Machine-learning estimates, not calculations

ML-predicted hybrid DFT (HSE06) gives P on O's site next to Sn on Hf's site in HfO2 in Pca21 a complex binding energy for P_{O}[-] + Sn_{Hf}[2-] → (P_{O}-Sn_{Hf})[3-] (isolated defects minus complex) of 0.22 eV. ML-hybrid DFT (HSE06) gives a K interstitial defect neighboring a vanadium interstitial defect in alpha-quartz silicon(IV) oxide in P3₂21 (remark: shallow levels aren't counted) a (2+/+) defect level above the top of the valence band of 4.23 eV. ML-predicted hybrid DFT (HSE06) gives Ga_{O}-P_{La} in A-type lanthanum sesquioxide a complex binding energy for neutral pair from neutral constituents (isolated defects minus complex) of 2.83 eV. estimated hybrid DFT (HSE06) predicts that As_{Si}-Li_{C} in 4H-carborundum (remark: shallow levels aren't counted) has a (-/2-) defect level above the top of the valence band of 2.02 eV. estimated hybrid DFT (HSE06) gives Mn migration by the interstitial mechanism in GaN in P63mc (wurtzite, charge +4) a migration barrier of 1.79 eV. ML-estimated hybrid DFT (HSE06) predicts that Li_{Si}-Sc_{Si} in disilicon dinitride oxide in Cmc2₁ has a complex binding energy for n-type limit, EF = Ec (isolated defects minus complex) of -1.73 eV. ML-estimated hybrid DFT (HSE06) predicts that N_{Al}-Te_{N} in wurtzite aluminium nitride (remark: shallow levels aren't counted) has a (-/2-) defect level above the top of the valence band of 4.18 eV. ML-predicted hybrid DFT (HSE06) gives As_{Al}-Ge_{Al} in alpha-aluminum(III) oxide a complex binding energy for As_{Al}[2+] + Ge_{Al}[+] → (As_{Al}-Ge_{Al})[3+] (isolated defects minus complex) of -0.9 eV. estimated DFT (r2SCAN) gives Mn migration by the interstitial mechanism in Y2O3 in Ia-3 (bixbyite, charge +4) a migration barrier of 1.65 eV. surrogate hybrid DFT (HSE06) gives Mg_{Zr}-O_{Zr} in baddeleyite (zirconium(IV) oxide) a complex binding energy for Mg_{Zr}[2-] + O_{Zr}[3-] → (Mg_{Zr}-O_{Zr})[5-] (isolated defects minus complex) of -0.44 eV. surrogate hybrid DFT (HSE06) gives migration of the Re interstitial in indium gallium zinc oxide in P2/m (ordered crystalline, 1+ charge state) a migration barrier of 1.37 eV. ML-hybrid DFT (HSE06) predicts that Al_{C}-Bi_{C} in cubic diamond (carbon) has a complex binding energy for Al_{C}[-] + Bi_{C}[0] → (Al_{C}-Bi_{C})[-] (isolated defects minus complex) of 0.17 eV. ML-predicted DFT (r2SCAN) gives Vac_{Ga}-mediated Sr_{Ga} diffusion in gallium sesquioxide in C2/m (β-phase, 4- charge state) a migration barrier of 2.39 eV. ML-estimated hybrid DFT (HSE06) gives In_{B}-Ta_{B} in hexagonal boron nitride (remark: shallow levels aren't counted) a (0/-) defect level above the top of the valence band of 4.65 eV. ML-estimated hybrid DFT (HSE06) gives Vac_{Mg}-mediated C_{Mg} diffusion in magnesium monoxide in Fm-3m (rock-salt, neutral charge state) a migration barrier of 3.2 eV. ML-hybrid DFT (HSE06) predicts that interstitial Cu next to interstitial Ni in rutile TiO2 in P42/mnm has a complex binding energy for Cuᵢ[+] + Niᵢ[0] → (Cuᵢ-Niᵢ)[+] (isolated defects minus complex) of 0.28 eV. ML-estimated DFT (r2SCAN) predicts that migration of the La interstitial in lithium metatantalate in R3c (rhombohedral, 3+ charge state) has a migration barrier of 3.07 eV. ML-estimated DFT (r2SCAN) gives Fe migration by the interstitial mechanism in WSe2 in P63/mmc (bulk 2H, charge 0) a migration barrier of 1.07 eV. ML-predicted hybrid DFT (HSE06) predicts that Cd_{In}-Si_{In} in CuAu-type In₀.₅Ga₀.₅As (ordered mixed crystal) has a complex binding energy for neutral pair from neutral constituents (isolated defects minus complex) of 0.92 eV. ML-predicted hybrid DFT (HSE06) gives Ga_{In}-Vac_{P} in ZB indium monophosphide a complex binding energy for p-type limit, EF = Ev (isolated defects minus complex) of 0.13 eV. ML-hybrid DFT (HSE06) gives Se on O's site next to Si on Hf's site in HfSiO4 in I41/amd (remark: shallow levels aren't counted) a (4+/2+) defect level below the bottom of the conduction band of 6.51 eV. ML-estimated DFT (r2SCAN) predicts that Vac_{Y}-mediated W_{Y} diffusion in yttrium oxide fluoride in R-3m (rhombohedral, neutral charge state) has a migration barrier of 3.4 eV. estimated hybrid DFT (HSE06) gives Ag_{Si}-O_{Si} in diamond cubic elemental silicon in Fd-3m a complex binding energy for p-type limit, EF = Ev (isolated defects minus complex) of 1.85 eV. estimated hybrid DFT (HSE06) predicts that Hf_{In}-P_{O} in c-diindium trioxide (remark: shallow levels aren't counted) has a (2+/0) defect level above the top of the valence band of 1.76 eV. ML-estimated DFT (r2SCAN) predicts that migration of the Ge interstitial in zinc monoselenide in F-43m (zinc-blende, neutral charge state) has a migration barrier of 0.62 eV. estimated hybrid DFT (HSE06) predicts that Vac_{As}-mediated O_{As} diffusion in gallium monoarsenide in F-43m (zinc-blende, 2+ charge state) has a migration barrier of 2.45 eV. surrogate hybrid DFT (HSE06) gives migration of the Mo interstitial in zinc monoxide in P6₃mc (wurtzite, 3+ charge state) a migration barrier of 1.29 eV. estimated DFT (r2SCAN) gives migration of the Mn interstitial in red copper oxide in Pn-3m (cuprite, 1+ charge state) a migration barrier of 0.5 eV. surrogate DFT (r2SCAN) gives Vac_{N}-mediated Cu_{N} diffusion in titanium(III) nitride in Fm-3m (rock-salt) a migration barrier of 3.28 eV. surrogate hybrid DFT (HSE06) gives Be_{Si}-Vac_{Ge} in zincblende Si₀.₅Ge₀.₅ in F-43m (ordered mixed crystal) a complex binding energy for Be_{Si}[2-] + Vac_{Ge}[0] + 2 h⁺ → (Be_{Si}-Vac_{Ge})[0] (isolated defects minus complex) of 1.14 eV. ML-estimated hybrid DFT (HSE06) gives Fe_{Sn}-Fᵢ in α-tin(II) oxide in P4/nmm a complex binding energy for Fe_{Sn}[0] + Fᵢ[-] → (Fe_{Sn}-Fᵢ)[-] (isolated defects minus complex) of 0.24 eV. ML-estimated hybrid DFT (HSE06) gives Mg_{Sn}-Hᵢ in rutile tin(IV) oxide a complex binding energy for Mg_{Sn}[0] + Hᵢ[+] → (Mg_{Sn}-Hᵢ)[+] (isolated defects minus complex) of 0.78 eV.